{"compound": "AlSi₈As", "space_group": "Pmn2₁", "system": "interstitial aluminum diffusion, ion charge: 3, path: the easiest", "method": "ML-r2SCAN+rVV10 on a learned potential's paths", "diffusion barrier [eV]": 0.6}
{"compound": "ThAgYTe₄", "space_group": "P31m", "system": "V(Th) migration, ion charge: 2, path: the easiest", "method": "ML-HSE06 on a learned potential's paths", "diffusion barrier [eV]": 1.5}